compound, space group, system, theory, remark, acceptor level (0/-) above Ev [eV]
Os4ZrHfSi2, No. 123, Nb(Hf) defect, ML-HSE06, further charges may be stable, 0.85